Neural-network predictions.

## GaGe$_{2}$MoAs$_{2}$ [R3c]
ML-r2SCAN+rVV10 results
remark: without LO-TO splitting
maximum zone-center phonon frequency (no LO-TO splitting): 286 cm-1

## Nb$_{3}$V$_{2}$Ge$_{3}$ [P6$_{3}$/mcm], (0001)-oriented surface
ML-r²SCAN results
r²SCAN adsorption energy of S: -3.14 eV

## amorphous silicon aluminum oxynitride (Si$_{0.7}$Al$_{0.3}$O$_{1.044}$N$_{0.538}$)
ML-r²SCAN results
remark: a learned potential made the glass
E$_{form}$: -2.24 eV per atom

## amorphous Te$_{0.59}$Ge$_{0.29}$Sb$_{0.12}$
ML-HSE results
remark: a learned potential made the glass
estimated electronic band gap ignoring tail states: 1.20 eV

## AuHf on amorphous ZrO2
ML-r²SCAN results
remark: a learned potential made the glass
unrelaxed W$_{ad}$: 3.51 J m⁻²

## SnS$_{2}$ monolayer contacted by Mo(100)
ML-r2SCAN+rVV10 results
work per unit area to rigidly separate the interface: 7.91 J m⁻²

## Ge(SO3)2 [P21/c], F on O's site
ML-HSE results
remark: further charges may be stable
(+/0) level relative to the valence band maximum: 2.49 eV

## ZnP$_{2}$O$_{6}$ [P2$_{1}$], temperature: 300
ML-r²SCAN results
average lattice thermal conductivity κ$_{L}$ at room temperature without isotope scattering (Boltzmann transport equation, r2SCAN): 1.95 W/m-K

## monolayer PdSe2 on PdBi2
ML-r2SCAN+rVV10 results
work per unit area to rigidly separate the interface: 0.44 J m⁻²

## AlGaAs$_{2}$ channel with an a-Sr$_{0.7}$Ga$_{0.3}$O$_{1.15}$ dielectric
ML-r2SCAN with hybrid band edges results
remark: a learned potential made the glass; this method failed a lab check
conduction band offset (Sr$_{0.7}$Ga$_{0.3}$O$_{1.15}$ relative to AlGaAs$_{2}$): 0.61 eV

## CdSeTe (Te content 62.5%)/Cd$_{0.3125}$Mg$_{0.6875}$S$_{0.125}$Te$_{0.875}$ heterostructure on a (110) In$_{0.5}$Ga$_{0.5}$Sb substrate
ML-HSE06 + SOC results
remark: this method failed a lab check
valence-band offset (CdSe$_{0.375}$Te$_{0.625}$ minus Cd$_{0.3125}$Mg$_{0.6875}$S$_{0.125}$Te$_{0.875}$): 0.33 eV

## Ag$_{2}$SiS$_{3}$ [Cmc2$_{1}$], V$_{S}$ center, in the growth that favours it most
ML-r2SCAN with HSE06 band edges results
remark: further charges may be stable
defect formation energy at mid-gap: 1.25 eV

## MgHf$_{2}$Al$_{2}$ [P4/mbm], (201)-oriented surface
ML-r²SCAN results
r²SCAN adsorption energy of Cl: -2.63 eV

## WSeS [P$\bar{6}$m2], H$_{i}$ center
ML-r2SCAN+rVV10 with HSE06 band edges results
remark: further charges may be stable
(+/0) level relative to the valence band maximum: 1.10 eV

## RbNa$_{2}$CaS$_{3}$ [C2/m], (001)-oriented surface
ML-r2SCAN+rVV10 results
E$_{surf}$: 0.35 J m⁻²

## P63/mmc VP(10-10) on R-3m CuInO2(01-12)
ML-r2SCAN+rVV10 results
remark: this method failed a lab check
work of interfacial separation: 1.27 J m⁻²

## ScAlO$_{3}$ [Pnma], Mn$_{Sc}$ center
ML-HSE results
remark: further charges may be stable
(0/-) level relative to the valence band maximum: 2.77 eV

## Zr$_{12}$Au$_{4}$C$_{9}$Bi$_{6}$ [P$\bar{3}$1m], (0001)-oriented surface
ML-r²SCAN results
ΔE$_{ads}$(H$_{2}$O) at the r²SCAN level: -0.25 eV

## Ba0.5Sr0.5Ti0.5Ge0.5O3/LaAlO3 on AgTaO3(001)
an ML model of a dielectric-dependent hybrid + SOC results
remark: this method failed a lab check
conduction-band offset (LaAlO$_{3}$ minus Ba$_{0.5}$Sr$_{0.5}$Ti$_{0.5}$Ge$_{0.5}$O$_{3}$): 0.77 eV

## Ca$_{5}$Sn$_{2}$As$_{6}$ [Pbam]
ML-r2SCAN and r2SCAN+rVV10 results
electronic dielectric constant: 10.8

## CuAlS$_{2}$ [I$\bar{4}$2d], H$_{i}$ center
an ML model of the study of a defect (r2SCAN+rVV10, against HSE06's band edges) results
remark: further charges may be stable
ΔH$_{f}$ of the defect at E$_{F}$ = E$_{VBM}$ + E$_{g}$/2 in its most favorable growth limit: 1.86 eV

## CaZnO$_{2}$ [Pmc2$_{1}$], (100)-oriented surface, from the bulk band edges
ML-r²SCAN results
valence band maximum below the vacuum level: 4.74 eV

## Fe$_{4}$GaGe [P3m1]
ML-r²SCAN results
E$_{f}$: -0.02 eV per atom

## Ca$_{3}$Sc$_{2}$Te$_{6}$ [P$\bar{1}$], scandium–calcium anti-site defect pair, charge: 0
ML-r2SCAN+rVV10 results
formation energy of a pair of neighbouring anti-site defects: 0.25 eV